ML estimates for known or invented materials:

| Compound | Space group | System | Theory | Remark | Ionization energy [eV] |
|---|---|---|---|---|---|
| LiCuO2 | P21/c | (010) surface | ML-r2SCAN+U | - | 6.10 |
| ScNbO4(110) surface | C2/c, no. 15 | - | ML-r²SCAN | - | 6.74 |
| PbPr2Se4(100) surface | I-42d, no. 122 | - | ML-r²SCAN | 4f levels left out | 5.00 |
| Al3C2N(102) surface | P2_1/m, no. 11 | - | ML-r2SCAN+rVV10 | - | 3.81 |
| Ga2AlP3O12(13-40) surface | P6_3/m, no. 176 | - | ML-r²SCAN | - | 7.75 |
| NaSbN2(100) surface | I-42d, no. 122 | - | ML-r2SCAN+rVV10 | - | 4.53 |
| NaHgInS3 | Cm | (010) surface | ML-r²SCAN | - | 5.97 |
| Mn3Se2S(0001) surface | R-3m, no. 166 | - | ML-r2SCAN+rVV10 | - | 5.62 |